PdLaGe [I41md] by ML-r²SCAN => smallest intraband plasma frequency 2.57 eV
Ga8Zn3AlNb4 [Pm] by ML-r²SCAN => smallest intraband plasma frequency 2.66 eV
AlRu2Ge2 [I4/mmm] by ML-r²SCAN => smallest intraband plasma frequency 3.07 eV
Pd3RhNb [Cmcm] by ML-r²SCAN => smallest intraband plasma frequency 2.89 eV
Rh5ZrSn4 [P4/mmm] by ML-r²SCAN => smallest intraband plasma frequency 2.94 eV
Ir3GaMn [C222] by ML-r²SCAN => smallest intraband plasma frequency 2.17 eV
In2SrAs [Amm2] by ML-r²SCAN+rVV10 => smallest intraband plasma frequency 3.37 eV
In2SrSi [Pnma] by ML-r²SCAN => smallest intraband plasma frequency 1.80 eV
MnAuPd6 [P4/mmm] by ML-r²SCAN => smallest intraband plasma frequency 4.91 eV
Mg8C2N [C2/m] by ML-r²SCAN => smallest intraband plasma frequency 2.24 eV
Zn5La4P [Pmmn] by ML-r²SCAN => smallest intraband plasma frequency 1.64 eV
ZrPt9Zn2 [P4/mmm] by ML-r²SCAN => smallest intraband plasma frequency 3.75 eV